Surrogate-model predictions for real and hypothetical materials (not simulated directly):

crystal  space group  functional  remark  ω<sub>max</sub>(Γ) [cm⁻¹]
Cs<sub>4</sub>FeW<sub>3</sub>O<sub>12</sub>  Cc, #9  ML-r2SCAN+U  without LO-TO splitting  967